Surrogate-model predictions

* Fm-3m ZrC(100) on Cmcm Gd3NbO7(010): ML-predicted r²SCAN+rVV10 (remark: this method failed a lab check: work of separation) work per unit area to separate the interface into two free surfaces 0.99 J/m^2
* Ni<sub>3</sub>N(0001) (P6<sub>3</sub>22) on InSb(111)A (F-43m): ML-predicted r²SCAN+rVV10 (remark: this method failed a lab check: work of separation) work per unit area to separate the interface into two free surfaces 2.52 J/m^2
* Pt(110) (Fm-3m) on Si(110) (Fd-3m): ML-predicted r²SCAN+rVV10 (remark: this method failed a lab check: work of separation) work per unit area to separate the interface into two free surfaces 4.72 J/m^2
* ZrPtGe(001) (Pnma) on AgLaOS(001) (P4/nmm): ML-predicted r²SCAN+rVV10 (remark: this method failed a lab check: work of separation) work per unit area to separate the interface into two free surfaces 2.02 J/m^2
* LaMg(100) (Pm-3m) on Co<sub>2</sub>MnSi(211) (Fm-3m): ML-predicted r²SCAN+rVV10 work per unit area to separate the interface into two free surfaces 3.05 J/m^2
* MgAu(111) (Pm-3m) on TaS<sub>2</sub>(0001) (P6<sub>3</sub>/mmc): ML-predicted r²SCAN+rVV10 work per unit area to separate the interface into two free surfaces 1.56 J/m^2
* TaB<sub>2</sub>(10-12) (P6/mmm) on Ti<sub>3</sub>SiC<sub>2</sub>(10-12) (P6<sub>3</sub>/mmc): ML-predicted r²SCAN+rVV10 work per unit area to separate the interface into two free surfaces 4.3 J/m^2
* NiGe(001) (Pnma) on P(010) (Cmce): ML-predicted r²SCAN+rVV10 (remark: this method failed a lab check: work of separation) work per unit area to separate the interface into two free surfaces 0.78 J/m^2
* TaN(10-10) (P-6m2) on PtIn<sub>2</sub>(111) (Fm-3m): ML-predicted r²SCAN+rVV10 work per unit area to separate the interface into two free surfaces 1.02 J/m^2
* InOF(101) (Fddd) on YF<sub>3</sub>(010) (Pnma): ML-predicted r²SCAN+rVV10 work per unit area to separate the interface into two free surfaces 1.34 J/m^2
* HfO<sub>2</sub>(001) (P4<sub>2</sub>/nmc) on NaInS<sub>2</sub>(10-14) (R-3m): ML-predicted r²SCAN+rVV10 work per unit area to separate the interface into two free surfaces 0.43 J/m^2
* PtAl(100) (P2<sub>1</sub>3) on LaH<sub>2</sub>(111) (Fm-3m): ML-predicted r²SCAN+rVV10 work per unit area to separate the interface into two free surfaces 2.21 J/m^2
* NbGe<sub>2</sub>(0001) (P6<sub>2</sub>22) on LuTaO<sub>4</sub>(010) (P2/c): ML-predicted r²SCAN+rVV10 (remark: this method failed a lab check: work of separation) work per unit area to separate the interface into two free surfaces 0.81 J/m^2
* Nb<sub>2</sub>AlC(0001) (P6<sub>3</sub>/mmc) on Bi<sub>2</sub>Se<sub>3</sub>(0001) (R-3m): ML-predicted r²SCAN+rVV10 (remark: this method failed a lab check: work of separation) work per unit area to separate the interface into two free surfaces 3.02 J/m^2
* CaS(100) (Fm-3m) on Bi<sub>2</sub>OS<sub>2</sub>(001) (P4/nmm): ML-predicted r²SCAN+rVV10 work per unit area to separate the interface into two free surfaces 0.82 J/m^2
* TiN(001) on NaTaO3(120) (orthorhombic perovskite structure): ML-predicted r²SCAN+rVV10 (remark: this method failed a lab check: a work of adhesion's change between two substrates) reversible work per unit area to separate the interface into two free surfaces 0.86 J/m^2
* V<sub>2</sub>GaC(0001) (P6<sub>3</sub>/mmc) on SiO<sub>2</sub>(001) (P4<sub>1</sub>2<sub>1</sub>2): ML-predicted r²SCAN+rVV10 (remark: this method failed a lab check: work of separation) work per unit area to separate the interface into two free surfaces 2.88 J/m^2
* Cu(100) (Fm-3m) on PtS(112) (P4<sub>2</sub>/mmc): ML-predicted r²SCAN+rVV10 (remark: this method failed a lab check: work of separation) work per unit area to separate the interface into two free surfaces 2.36 J/m^2
* Pmn21 Cu3PSe4(110) on P63/mmc K3Bi(0001): ML-predicted r²SCAN+rVV10 work per unit area to separate the interface into two free surfaces 0.84 J/m^2
* Al(001) on AlN(10−10) (wurtzite structure): ML-predicted r²SCAN+rVV10 (remark: this method failed its lab check) reversible work per unit area to separate the interface into two free surfaces 2.15 J/m^2
* Fm-3m KH(110) on I4/mcm BaTe2(112): ML-predicted r²SCAN+rVV10 work per unit area to separate the interface into two free surfaces 0.75 J/m^2
* Ru(0001)/Y<sub>2</sub>Si<sub>2</sub>O<sub>7</sub>(110): ML-predicted r²SCAN+rVV10 (remark: this method failed a lab check: a work of adhesion's change between two substrates) reversible work per unit area to separate the interface into two free surfaces 1.08 J/m^2
* Cu<sub>2</sub>GeTe<sub>3</sub>(010) (Imm2) on IrO<sub>2</sub>(110) (P4<sub>2</sub>/mnm): ML-predicted r²SCAN+rVV10 work per unit area to separate the interface into two free surfaces 1.07 J/m^2
* Co<sub>2</sub>MnAl(110) (Fm-3m) on ZrIr<sub>3</sub>(100) (Pm-3m): ML-predicted r²SCAN+rVV10 work per unit area to separate the interface into two free surfaces 5.2 J/m^2
* C2/m In2Si2O7(010) on I4/mmm SrO2(001): ML-predicted r²SCAN+rVV10 work per unit area to separate the interface into two free surfaces 0.84 J/m^2
* I4/mcm Ta2Ni(110) on C2/m Sc2Si2O7(010): ML-predicted r²SCAN+rVV10 (remark: this method failed a lab check: work of separation) work per unit area to separate the interface into two free surfaces 2.4 J/m^2
* RhSi(110) (P2<sub>1</sub>3) on ZrN(100) (Fm-3m): ML-predicted r²SCAN+rVV10 work per unit area to separate the interface into two free surfaces 2.25 J/m^2
* InP(111)B (F-43m) on AlF<sub>3</sub>(0001) (R-3c): ML-predicted r²SCAN+rVV10 work per unit area to separate the interface into two free surfaces 0.44 J/m^2
* TiC(100) (Fm-3m) on Na<sub>2</sub>Se(110) (Fm-3m): ML-predicted r²SCAN+rVV10 (remark: this method failed a lab check: work of separation) work per unit area to separate the interface into two free surfaces 0.45 J/m^2
* Ir<sub>2</sub>P(100) (Fm-3m) on Ho(10-10) (P6<sub>3</sub>/mmc): ML-predicted r²SCAN+rVV10 work per unit area to separate the interface into two free surfaces 5.06 J/m^2
* C2/m Ga2O3(100) on Fm-3m K2O(110): ML-predicted r²SCAN+rVV10 work per unit area to separate the interface into two free surfaces 0.9 J/m^2
* Co<sub>2</sub>FeAl(110) (Fm-3m) on Bi(0001) (R-3m): ML-predicted r²SCAN+rVV10 work per unit area to separate the interface into two free surfaces 1.38 J/m^2